Estimates, from a fitted model

Columns: ML-estimated band gap [electron volts]; ML-estimated enthalpy of formation from the elements [eV/atom]; ML-estimated thermal conductivity [W/(cm K)]; ML-estimated Debye temperature [kelvins]
KBe1.6Mg0.4BO3F2 | 8.37 -3.09 0.0301 520
Ba4ZrAs4 (P-43n) | 0.87 -1.28 0.0095 190
Ga0.3In0.7V4Se8 | 0.17 -0.84 0.0173 270
Zr0.9BaAl0.1O3 (Pm-3m) | 4.87 -3.66 0.0452 540
Sb6Zn5Ge5As4 | 0.59 -0.13 0.0407 280
PbSbS3 | 1.41 -0.37 0.0077 190
RbLi3Be3ZnP4 | 2.15 -0.63 0.0470 500
Ba2Tb5BrO9 | 4.66 -3.60 0.0187 350